Output of a DFT surrogate for possibly hypothetical materials (not calculations):

- ordered Na₀.₅Li₀.₅BC in Pbam: ML-DFT-r2SCAN elastic shear modulus 118 GPa
- Sr₃Hf₂O₇ in Ccce, Sr_Hf + Hf_Sr antisite pair, charge: 0: ML-DFT-r2SCAN swap energy ΔE_swap for two nearby atoms 3.72 eV
- NiAl(110)/Bi₂Te₃ monolayer contact: ML-r2SCAN+rVV10 with HSE06 band edges (remark: this method failed a lab check) electron Schottky barrier -0.73 eV
- cubic ScS(100)/cubic ThGe(100): ML-r2SCAN+rVV10 (remark: this method failed a lab check) interface separation energy 1.11 J m⁻²
- SrRuO3 in R-3: ML-DFT-r2SCAN electronic contribution to the dielectric constant 6.91
- potassium tetrafluorocuprate(II) (K₂CuF₄) in P4̄2m: ML-DFT-r2SCAN (remark: without LO-TO splitting) top zone-centre optical mode 473 cm⁻¹
- Bi₄CrS in C2/m: ML-r2SCAN+rVV10 formation enthalpy -0.13 eV atom⁻¹
- CaGaSiAs₃ in Pnnm: ML-DFT-HSE06 estimated VBM–CBM gap 0.85 eV
- a-Y₀.₄₅Al₀.₄₃W₀.₁₂O₁.₆₈: ML-r2SCAN+rVV10 (remark: a learned potential made the glass) elastic modulus 111 GPa
- Y₆ZnSi₂S₁₄ in P3: ML-DFT-r2SCAN electronic contribution to the dielectric constant 6.58
- amorphous Si74Sr26 oxide: ML-DFT-r2SCAN (remark: a learned potential made the glass) formation energy -3.03 eV atom⁻¹
- YAgTe₂ in P4̄2₁m, substitutional Zr impurity at the Y site: ML-r2SCAN+rVV10 with HSE06 band edges (remark: further charges may be stable) (0/-1) CTL above the VBM 1.39 eV
- BeAlF₅ in C2/c, Be on the F site, at the allowed chemical potentials that minimize its formation energy: ML-r2SCAN with HSE06 band edges (remark: further charges may be stable) defect formation enthalpy with the Fermi energy at midgap 1.95 eV
- Ba₄LaMg in P4/mmm: ML-DFT-r2SCAN plasma frequency 1.88 eV
- film of Al₃Ni on amorphous ZrO₂, with 4.5 interfacial O atoms per nm²: ML-DFT-r2SCAN (remark: a learned potential made the glass; this method failed a lab check) EWF 3.56 eV
- PtSb₃₂O₄₇ in P1: ML-DFT-r2SCAN elastic shear modulus 18.7 GPa
- Sr3BN3 in P4/mmm, Li on Sr's site: ML-DD-RSH-CAM (remark: further charges may be stable) (0/-1) CTL above the VBM 0.48 eV
- Cd(0001)/WS₂ monolayer contact: ML-r2SCAN+rVV10 with HSE06 band edges (remark: this method failed a lab check) electron Schottky barrier 0.32 eV
- NaCu₂YO₄ in C2/c: ML-DFT-HSE06 estimated VBM–CBM gap 3.08 eV
- Cs3Ca2NpSe6 in C2/m: ML-r2SCAN+rVV10 conduction-band effective mass 4.2 m0
- Pd on amorphous Al2O3: ML-DFT-r2SCAN (remark: a learned potential made the glass) unrelaxed interfacial separation energy per unit area 1.03 J m⁻²
- amorphous Zn₀.₆Bi₀.₄O₁.₂/GaN insulator-semiconductor interface: ML-r2SCAN with hybrid band edges (remark: a learned potential made the glass; this method failed a lab check) conduction-band edge of the insulator above that of the semiconductor 0.12 eV
- CsMgAsO₄ (101̄0) surface in R3̄: ML-DFT-r2SCAN ionisation energy 5.42 eV
- Sc₂ZnMo₂Ru₅ in P4/mmm: ML-DFT-r2SCAN plasma frequency 3.36 eV